Learned estimates of DFT results for possibly hypothetical materials (not first-principles results):

We ran ML-r2SCAN+rVV10 on RbBaSbS₄ [Pnma] (for T = 300 K) and found that its constant-volume heat capacity is 1.3 MJ/(m³ K).

We ran ML-r²SCAN on YHf3C3 [P21/m] and found that its atomic volume is 15 Å3/atom.

We ran ML-r2SCAN+rVV10 on Pb₅Cs₅NO₃SZn [P2₁/c] and found that its estimated dE_g^dir/d ln V is 0.3 eV.

When intermetallic Ti₅Ag₂Bi [I4/mcm] is calculated with ML-r²SCAN, the atomic volume is 18 Å3/atom.

When Rh₂S₃ (100) [Pbcn]/PbZrO₃ (001) [Pbam] is calculated with ML-r2SCAN+rVV10, the potential step due to the interface dipole is 1.0 eV.

When Al₂S₂ICl [P3m1] is calculated with ML-r2SCAN+rVV10, the electron m* (∥ c) is 2.5 mₑ.

When Ca2BiBrO6 [P21/c] is calculated with ML-r2SCAN + spin-orbit coupling, the magnitude of the valence-band spin splitting is 0.0 meV.

When Cs₈Sb₂Po [Immm] is calculated with ML-r2SCAN+rVV10 shifted to the HSE06 gap, the long-wavelength limit of the optical refractive index n∞ is 2.4.

When CsRbSiO₂S [C2/m] is calculated with ML-r2SCAN shifted to the HSE06 gap, the maximum theoretical PV efficiency for a 0.5-micrometer-thick absorber (direct absorption only) is 0 %.

We ran ML-r²SCAN on Cd₃AsSe₄ [P-4] and found that its electron eff. mass (ab plane) is 0.8 mₑ.

When calcium lanthanum sodium oxide (CaLaNaO₄) [I4mm] is calculated with ML-r²SCAN, the abs(dh) is 2.1 pC/N.

We ran ML-r2SCAN+rVV10 on Cu₃Se₂S [P6₃/mmc] and found that its imaginary part of the dielectric function at 633 nm is 5.